At the ML-RPBE level, the orthorhombic Ga3Ag2Sc3(130) surface (Cmcm) shows a RPBE adsorption energy of C of 1.6 eV.

According to ML-r2SCAN, the trigonal Pt7Pd2(0001) surface (P-31m) has a DFT-r2SCAN adsorption energy of atomic hydrogen of -0.5 eV.

At the ML-RPBE level, the (010) surface of Co14IrPt (Pm) shows a RPBE adsorption energy of N of -0.3 eV.

According to ML-RPBE, the (001) surface of AlNb4V3 (Pmmm) has a RPBE adsorption energy of H of -0.8 eV.

At the ML-BEEF-vdW, on RPBE's structures level, the (010) surface of S2PN3 (Cmc21) shows an energy of adsorption Ead of hydrogen at the BEEF-vdW level of 0.1 eV.

At the ML-RPBE level, the (011) surface of SbLa3Te2 (Immm) shows a RPBE adsorption energy of H of -0.2 eV.

At the ML-RPBE level, the hexagonal SnRh2K(11-23) surface (P6_3/mmc) shows a RPBE adsorption energy of H of -0.5 eV.

According to ML-RPBE, the monoclinic RuSi2(10-1) surface (C2/m) has a CO adsorption energy (RPBE) of -0.9 eV.

According to an ML model of the study of adsorption in HSE06+D4 (starting from r2SCAN's structures), the orthorhombic TiHfSb(210) surface (Pnma) has an energy of adsorption of CO from the D4-corrected HSE06 hybrid functional of -3.0 eV.

At the ML model of the study of adsorption in HSE06 (starting from r2SCAN's structures) level, the tetragonal YCuS2(110) surface (I-42d) shows a H adsorption energy (HSE06) of 1.0 eV.

At the ML model of the study of adsorption in HSE06 (starting from r2SCAN's structures) level, the (0001) surface of Ti4C2BiS (P-6m2) shows a S adsorption energy (HSE06) of -2.8 eV.

According to ML-BEEF-vdW, on RPBE's structures, the orthorhombic Ca4Ga4Ag3As2Pd8(100) surface (Pmm2) has an adsorption energy ΔE_ads of CO calculated with the BEEF-vdW functional of -0.9 eV.